Estimates from a network trained on simulations for possibly hypothetical materials (not first-principles results).

We ran ML-DFT-HSE06 on Sr2Yb2Ga13Rh2 (space group Immm) and found that its predicted electronic band gap is 0.00 eV.
When ordered Te0.25Se0.25S1.5W (space group Pnma, no. 62) is calculated with ML-DFT-HSE06, the predicted electronic band gap is 1.31 eV.
We ran ML-DFT-HSE06 on CuAu4VGe8 (space group Pmma, no. 51) and found that its predicted electronic band gap is 0.00 eV.
We ran ML-DFT-HSE06 on CdBe3O7 (space group R-3, no. 148) and found that its predicted electronic band gap is 5.01 eV.
When Ca3Ag3AsP2 (space group P2/m) is calculated with ML-DFT-HSE06, the predicted electronic band gap is 0.33 eV.
We ran ML-DFT-HSE06 on C13H10As4 (space group Cc, no. 9) and found that its predicted electronic band gap is 3.19 eV.
When CaNi5Si2 (space group I4/mmm) is calculated with ML-DFT-HSE06, the predicted electronic band gap is 0.00 eV.
When GaCr2RhS6 (space group Pna21, no. 33) is calculated with ML-DFT-HSE06, the predicted electronic band gap is 1.93 eV.
When ScHf2AgN (space group P4/mmm) is calculated with ML-DFT-HSE06, the predicted electronic band gap is 0.00 eV.
When Sc2IrCuIn4 (space group Amm2, no. 38) is calculated with ML-DFT-HSE06, the predicted electronic band gap is 0.00 eV.
We ran ML-DFT-HSE06 on ScGeH (space group Cmcm, no. 63) and found that its predicted electronic band gap is 0.00 eV.
When Sr2Mg3H10 (space group C2/m, no. 12) is calculated with ML-DFT-HSE06, the predicted electronic band gap is 4.05 eV.
We ran ML-HSE06 with spin-orbit coupling on Na3Tl4SiB2S8 (space group P21/c, no. 14) and found that its predicted electronic band gap is 2.45 eV.
We ran ML-DFT-HSE06 on Ca7Zr7Ta5Pd2Au7 (space group P-6m2, no. 187) and found that its predicted electronic band gap is 0.00 eV.
We ran ML-DFT-HSE06 on Ni6Ag3Sn6Ir4Rh8 (space group R-3m) and found that its predicted electronic band gap is 0.00 eV.
We ran ML-DD-RSH-CAM with spin-orbit coupling on Ba5Ga6O14 (space group Cmc21, no. 36) and found that its predicted electronic band gap is 6.37 eV.